Surrogate-model predictions (not calculations):

We ran ML-r²SCAN+rVV10 with HSE06 band edges on Ir (100)/ML WSSe (Se side down) (remark: this method failed a lab check) and found that its electron barrier is 1.12 eV.
When PdBi2/ML ZrS3 is calculated with ML-r²SCAN+rVV10 with HSE06 band edges (remark: this method failed a lab check), the electron barrier is 0.06 eV.
We ran ML-r²SCAN+rVV10 with HSE06 band edges on Ag (100)/ML Sb2Te3 (remark: this method failed a lab check) and found that its electron barrier is -0.30 eV.
When NiAl (110)/ML PtSe2 is calculated with ML-r²SCAN+rVV10 with HSE06 band edges (remark: this method failed a lab check), the electron barrier is 1.02 eV.
We ran ML-r²SCAN+rVV10 with HSE06 band edges on Pd (100)/ML MoSe2 (remark: this method failed a lab check) and found that its electron barrier is 0.99 eV.
When MoSi2 (110)/ML arsenene is calculated with ML-r²SCAN+rVV10 with HSE06 band edges (remark: this method failed a lab check), the electron barrier is 0.70 eV.
We ran ML-r²SCAN+rVV10 with HSE06 band edges on Ni (100)/ML HfS2 (remark: this method failed a lab check) and found that its electron barrier is 0.43 eV.
When ZrTe2/ML SnO is calculated with ML-r²SCAN+rVV10 with HSE06 band edges (remark: this method failed a lab check), the electron barrier is 2.71 eV.